Crystal & Method & Remark & Estimated Tauc gap [eV] \\
\hline
Sr–As–Sb glass (67 at.% Sr, 8 at.% As and 25 at.% Sb) & ML-r²SCAN with HSE06's shift & a learned potential made the glass; this method failed a lab check & 1.78 \\